# Output of a DFT surrogate for real and hypothetical materials (not first-principles results)

[ML-r2SCAN] amorphous Ta0.53Hf0.47O2.265 (remark: a learned potential made the glass): static dielectric constant = 18.4
[ML-r2SCAN] amorphous Te61Sb11S19Se9 (remark: a learned potential made the glass): static dielectric constant = 31.8
[ML-r2SCAN] amorphous silicon bismuth oxynitride (Bi/(Si+Bi) = 0.22, N/(N+O) = 0.06) (remark: a learned potential made the glass): static dielectric constant = 6.72
[ML-r2SCAN] amorphous B0.59Ti0.41O1.705 (remark: a learned potential made the glass): static dielectric constant = 10.3
[ML-r2SCAN] amorphous yttrium hafnium oxynitride (Hf/(Y+Hf) = 0.47, N/(N+O) = 0.5) (remark: a learned potential made the glass): static dielectric constant = 22.0
[ML-r2SCAN] amorphous Zn80Al14In6 oxide (remark: a learned potential made the glass): static dielectric constant = 11.8
[ML-r2SCAN] amorphous Si48N37B15 oxynitride with 34% N (remark: a learned potential made the glass): static dielectric constant = 6.68
[ML-r2SCAN] amorphous Ta0.83Nb0.17O2.5 (remark: a learned potential made the glass): static dielectric constant = 20.2
[ML-r2SCAN] a-(WO3)0.68(SiO2)0.22(PbO)0.1 (remark: a learned potential made the glass): static dielectric constant = 9.5
[ML-r2SCAN] amorphous Ti46Si32Ga22 oxide (remark: a learned potential made the glass): static dielectric constant = 11.7
[ML-r2SCAN] amorphous As0.17Te0.32Se0.51 (remark: a learned potential made the glass): static dielectric constant = 19.2
[ML-r2SCAN] amorphous Sr0.34Sb0.48Se0.18 (remark: a learned potential made the glass): static dielectric constant = 24.1
[ML-r2SCAN] amorphous B0.55Zr0.2Si0.2P0.05O1.75 (remark: a learned potential made the glass): static dielectric constant = 6.03
[ML-r2SCAN] amorphous Zr0.41Zn0.41In0.18O1.5 (remark: a learned potential made the glass): static dielectric constant = 18.8
[ML-r2SCAN] amorphous tantalum oxynitride (N/(N+O) = 0.3) (remark: a learned potential made the glass): static dielectric constant = 23.7
[ML-r2SCAN] amorphous Sn0.55Zn0.24Ga0.21O1.655 (remark: a learned potential made the glass): static dielectric constant = 14.1